Surrogate-model predictions

| Formula | Space group | System | Theory | Remark | Result |
|---|---|---|---|---|---|
| monoclinic HfO2 | P21/c | complex of Cu substituting for Hf and an interstitial Co atom at nearest-neighbour separation | ML-predicted HSE06 | shallow levels aren't counted | +2/+1 level, VBM-referenced 1.18 eV |
| β-Ga2O3 | - | iron in place of one gallium atom next to substitutional titanium on the gallium sublattice | ML-HSE06 | shallow levels aren't counted | +2/+1 thermodynamic level (from VBM) 0.35 eV |
| monoclinic ZrO2 | - | Ti on the Zr site beside K substituting for Zr | ML-predicted HSE06 | shallow levels aren't counted | transition level above valence band (-1/-3) 1.92 eV |
| HfZrO4 | Pc | C_Hf substitutional defect in the first coordination shell of Cu occupying one Zr site, an ordered alloy | estimated HSE06 | shallow levels aren't counted | transition level above valence band (-1/-2) 1.97 eV |